Surrogate-model predictions

{"compound": "Ta2Ni (211) on a PtSn2 (110) substrate", "method": "ML-predicted r2SCAN+rVV10", "work of separation [J/m²]": 3}
{"compound": "MnIr (101) on a Cu (100) substrate", "method": "ML-predicted r2SCAN+rVV10", "work of separation [J/m²]": 3.5}
{"compound": "I4/mcm Cr5B3(112) on Pc Ag2ZnSiS4(010)", "method": "ML-predicted r2SCAN+rVV10", "remark": "this method failed a lab check: work of separation", "work of separation [J/m²]": 2.3}
{"compound": "cubic TaN (100) on a WB2 (0001) substrate", "method": "ML-predicted r2SCAN+rVV10", "work of separation [J/m²]": 4.1}